Estimates from a network trained on simulations for known or invented materials (not first-principles results)

When BaLa₆Zr₆O₂₃ (Cc) is calculated with ML-r2SCAN meta-GGA, the estimated band gap is 2.99 eV.

We ran ML-r2SCAN meta-GGA on Li₂LaAu₃ (112̄1) (P6₃/mmc) and found that its surface energy is 0.81 J/m2.

When PbSO₄ (011) (Cmcm) (from the bulk band edges) is calculated with ML-r2SCAN+U, the ionization energy is 7.59 eV.

We ran ML-r2SCAN+rVV10 on Ir(001)/α-silicon nitride-type Si₃N₄(0001) (remark: this method failed a lab check) and found that its work of separation is 2.79 J/m².

When Rb₂Gd₂CoH₁₁ (P6₃mc) (at 300 kelvin) is calculated with ML-r2SCAN meta-GGA, the isotopically pure lattice thermal conductivity is 4.0 W/(m K).

When La₂Sc₂Sb₂P (I4/mmm) is calculated with ML-r2SCAN+rVV10, the plasma frequency is 2.63 eV.

We ran ML-HSE06 + SOC on the InAs₁₋ₓPₓ (x = 0.0625)/InₓGa₁₋ₓAs (x = 0.5) heterojunction on a (001) InP substrate (remark: this method failed a lab check) and found that its electron barrier from the first layer into the second is 0.15 eV.

When the neutral point defect V_Mn in MnNi₃Ga₄ (Cmmm) (Mn-rich growth conditions) is calculated with ML-r2SCAN meta-GGA, the formation energy is 0.44 eV.

We ran ML-r2SCAN+rVV10 with HSE06 band edges on a Sb₂Te(0001) contact on MnF₂(101) (remark: this method failed a lab check) and found that its electron barrier is 2.36 eV.

We ran ML-r2SCAN+rVV10 on a-Si₈Te₄₉Se₄₃ (at.%) (remark: a learned potential made the glass) and found that its Young's modulus is 16.0 GPa.

We ran ML-HSE06 hybrid DFT on NaLiSn₂As₂O₁₀ (110) (C2/c) (from the bulk band edges) and found that its ionization energy is 9.06 eV.

When Sr3Zr8Sc3Ag12 (C2/m) is calculated with ML-r2SCAN meta-GGA, the bulk modulus is 71 GPa.